Machine-learning estimates, not calculations

crystal & method & remark & work of separation W_sep [J m-2] \\
\hline
Ni3P(100) deposited on BaPd(010) & ML-estimated r2SCAN+rVV10 & - & 2 \\
Ca(111) on Li2SiO3(100) (lithium metasilicate structure) & ML-estimated r2SCAN+rVV10 & this method failed a lab check: a work of adhesion's change between two substrates & 0.56 \\
ferroelectric orthorhombic ZrO2(100) deposited on Ca2V2O7(101) & ML-estimated r2SCAN+rVV10 & - & 1.07 \\
Os(0001) deposited on In(101) & ML-estimated r2SCAN+rVV10 & - & 3.11 \\
LaRu2(110) deposited on Ir3Si(001) & ML-estimated r2SCAN+rVV10 & - & 4.68 \\
MgCu2(110) deposited on hexagonal NbN(10-10) & ML-estimated r2SCAN+rVV10 & - & 2.17 \\
ErMg(111) deposited on RuB2(100) & ML-estimated r2SCAN+rVV10 & - & 3.58 \\
TmAu(110) deposited on FePt(001) & ML-estimated r2SCAN+rVV10 & - & 3.56 \\
interface between Au(001) and LaPO4(001) & ML-estimated r2SCAN+rVV10 & this method failed a lab check: a work of adhesion's change between two substrates & 0.67 \\
P63/mmc Ti2InN(10-10) on P4/mcc NbTe4(110) & ML-estimated r2SCAN+rVV10 & - & 0.96 \\
Pm-3m CuAu3(100) on R-3 Pd20Te7(11-20) & ML-estimated r2SCAN+rVV10 & - & 2.47 \\
SrIn2P2(0001) deposited on Cs2P3(111) & ML-estimated r2SCAN+rVV10 & - & 0.58 \\
Pd(110) deposited on Zn3P2(100) & ML-estimated r2SCAN+rVV10 & this method failed a lab check: work of separation & 3.13 \\
Fm-3m Pt(111) on R-3m TlBiS2(10-14) & ML-estimated r2SCAN+rVV10 & this method failed a lab check: work of separation & 1.87 \\
Ti2AlC(0001) deposited on BaCO3(001) & ML-estimated r2SCAN+rVV10 & this method failed a lab check: work of separation & 1.04 \\
ZrTe2(0001) deposited on TaAs2(10-1) & ML-estimated r2SCAN+rVV10 & - & 0.33 \\
tetragonal MoO2(101) deposited on Ti5Te4(110) & ML-estimated r2SCAN+rVV10 & - & 1.43 \\
trigonal La2O3(0001) deposited on InI(010) & ML-estimated r2SCAN+rVV10 & - & 0.44 \\
NdCd(100) deposited on Cu2CdSiS4(010) & ML-estimated r2SCAN+rVV10 & this method failed a lab check: work of separation & 2.32 \\
Rh2P(100) deposited on Ru5Si3(110) & ML-estimated r2SCAN+rVV10 & - & 4.93 \\
PtSn(10-11) deposited on Tm(10-11) & ML-estimated r2SCAN+rVV10 & - & 3.99 \\
HfS3(001) deposited on AlSb(110) & ML-estimated r2SCAN+rVV10 & - & 0.37 \\
interface between Fe(110) and KMgF3(110) & ML-estimated r2SCAN+rVV10 & this method failed a lab check: a work of adhesion's change between two substrates & 0.7 \\
NiB(010) deposited on BaNb4O6(001) & ML-estimated r2SCAN+rVV10 & - & 1.97 \\
TlBr(110) deposited on Cu2SnS3(010) & ML-estimated r2SCAN+rVV10 & - & 0.59 \\
Hf(10-10) deposited on 6H SiC(10-10) & ML-estimated r2SCAN+rVV10 & this method failed a lab check: work of separation & 5.31 \\
C2/m Pt3Si(11-1) on P-3m1 SnS2(0001) & ML-estimated r2SCAN+rVV10 & this method failed a lab check: work of separation & 0.9 \\
Ta2Si(101) deposited on MoP(10-11) & ML-estimated r2SCAN+rVV10 & - & 4.18 \\
Ibam Na3AgO2(001) on F-43m ZnS(100) & ML-estimated r2SCAN+rVV10 & - & 1.1 \\
ZrB2(11-20) deposited on ScAl3(100) & ML-estimated r2SCAN+rVV10 & - & 3.21 \\
Cmcm Pd3Te2(110) on Pnma SnS(100) & ML-estimated r2SCAN+rVV10 & this method failed a lab check: work of separation & 0.66 \\
interface between Sn(100) and Re-terminated ReB2(0001) & ML-estimated r2SCAN+rVV10 & this method has passed no lab check, and failed one on pairs that react & 3.11 \\